Rough figures, taken from calculations and perturbed at random

| compound | case | functional | result |
|---|---|---|---|
| monoclinic HfO2 | substitutional Ti on the Hf site as a nearest neighbour of substitutional S on the O site | approximate HSE06 | transition level for +2/0 relative to the VBM 2.54 eV |
| c-Si | Zn substituting for Si as a nearest neighbour of N occupying one Si site | approximate HSE06 | ε(0/-1) referenced to the valence band edge 0.27 eV |